Read every value below as a machine-learned estimate of what the stated method would give, not as a calculation or measurement. Some random noise has been added.

With exchange and correlation described by ML-HSE06, the defect-pair binding energy (all species neutral, positive for attraction) for one Ru atom in place of a host Si atom and Ru at an interstitial site on neighbouring sites in Si2N2O (Cmc21) is 5.8 eV.
With exchange and correlation described by ML-HSE06, the binding energy (neutral pair relative to its separate neutral parts, positive if bound) for a single Cl atom replacing As as a nearest neighbour of substitutional S on the As site in In0.5Ga0.5As, with In and Ga in alternate (001) planes (the real alloy is mostly random) is 0.2 eV.
ML-HSE06 puts the defect binding energy (pair and separate parts all uncharged, positive means bound) for a single Al interstitial as a nearest neighbour of the In vacancy in InGaAs2 (P-4m2) at 3.8 eV.
In this work, the neutral binding energy (referenced to the two isolated neutral defects, positive if pairing is favoured) for ZnSe (F-43m) in which the Zn vacancy has captured an extra Co atom between lattice sites at the ML-HSE06 level is 4.0 eV.
Entry for zinc-blende BAs containing an interstitial Cr atom and a single Sc atom replacing B as nearest neighbours (remark: all defects neutral): ML-HSE06 pairwise binding energy = 1.94 eV.
Going by ML-HSE06, the binding energy (energy released when two neutral defects form a neutral pair) for a defect pair in zinc-blende GaSb with N at an interstitial site next to a single Sc interstitial should be 2.6 eV.
Method: ML-HSE06; property: pair binding energy; structure: Na at an interstitial site directly beside interstitial N in HfSiO4 (I41/amd) (remark: all defects neutral); value: 4.74 eV.
Our ML-HSE06 estimate of the binding energy for interstitial Hf as a nearest neighbour of the N interstitial in wurtzite ZnO (remark: all defects neutral) is 4.7 eV.
Within the ML-HSE06 approximation, the binding energy (energy released when two neutral defects form a neutral pair) for a defect pair in fluorite CaF2 with Au at a site normally held by Ca next to Cu at a site normally held by Ca takes the value 1.37 eV.
The ML-HSE06 functional places the defect-defect binding energy for Si3N4 with the C-on-Si substitution sitting right next to the Na_Si substitutional defect (remark: all defects neutral) at 1.1 eV.
Next is a pair of adjacent defects in 4H-SiC comprising P occupying one C site and the Sn-on-Si substitution (remark: all defects neutral), where ML-HSE06 puts the pairwise binding energy at 0.8 eV.
The ML-HSE06 value of the defect binding energy (pair and separate parts all uncharged, positive means bound) for Pd at a site normally held by Zr and the Pt interstitial in adjacent positions in the monoclinic ZrO2 lattice is 4.85 eV.
The ML-HSE06 data give the binding energy for the 1NN complex of vanadium at an interstitial site with Ge occupying one Sc site in bixbyite Sc2O3 (remark: all defects neutral) as about 1.0 eV.
The neutral complex binding energy for one Ge atom in place of a host B atom and interstitial Zn in adjacent positions in the cubic BN lattice, according to ML-HSE06, is about 0.09 eV.
Next is the 1NN complex of Bi at a site normally held by In with substitutional vanadium on the In site in In2O3, where ML-HSE06 puts the complex binding energy (sum of the two neutral formation energies minus that of the neutral pair) at 0.7 eV.
ML-HSE06 puts the binding energy (energy released when two neutral defects form a neutral pair) for Cl occupying one O site paired with interstitial W at nearest-neighbour distance in wurtzite BeO at -1.1 eV.
